BaGd2Si2S8 (space group Cc) | ML-r2SCAN | mass density: 4.04 g/cc